Y2ZnIrO6 is known to have a room-temperature ML-estimated high-frequency relative permittivity of 7.2.